Surrogate-model predictions

- Sm2O2Te (103) on top of RbNdO2 (10-14): estimated r2SCAN+rVV10 interfacial work of separation 0.8 J/m^2